Machine-learning estimates for materials that may not exist:

Task: estimate the ML-r2SCAN+rVV10 with HSE06 band edges result for L12 VRh3(100)/trigonal MgAl2C2(0001) (remark: this method failed a lab check).
Answer: ΦBn 1.48 eV

Q: What does ML-DD-RSH-CAM give for Ga on Ge's site in Ga4GeO8 (C2/m) (remark: further charges may be stable)?
A: The trap level Et − Ev (+1/0) is 1.57 eV.

Task: estimate the ML-HSE06 result for lithium silver selenide (LiAgSe2) (P21/c).
Answer: predicted band-gap energy 1.09 eV

Q: What does ML-r²SCAN give for the (100) facet of radium niobium oxide (Ra3Nb4O13) (C2/c)?
A: The specific surface energy is 0.46 J/m2.